Machine-learning estimates for possibly hypothetical materials

Calculations on V$_{2}$Co$_{3}$Ru [#65] with ML-r²SCAN yield a minimum unscreened ħω_p over polarizations of 3.4 eV.

Calculations on La$_{7}$Ti$_{2}$Ga$_{5}$Sn$_{12}$Pt$_{9}$ [#129] with ML-r²SCAN yield a minimum unscreened ħω_p over polarizations of 1.2 eV.

With ML-r²SCAN, we obtain for WGa14 [P42/mnm] a minimum unscreened ħω_p over polarizations of 3.5 eV.

Calculations on HoRhNi [Cm] with ML-r²SCAN yield a minimum unscreened ħω_p over polarizations of 2.9 eV.

Calculations on MgBrIn$_{2}$ [#163] with ML-r²SCAN yield a minimum unscreened ħω_p over polarizations of 2.4 eV.

Calculations on Li5FePd6 [Immm] with ML-r²SCAN yield a minimum unscreened ħω_p over polarizations of 4.0 eV.

Calculations on Ti$_{2}$Zn$_{5}$ [#15] with ML-r²SCAN yield a minimum unscreened ħω_p over polarizations of 2.4 eV.

Calculations on MnCo$_{7}$BiAu$_{4}$ [#139] with ML-r²SCAN yield a minimum unscreened ħω_p over polarizations of 3.9 eV.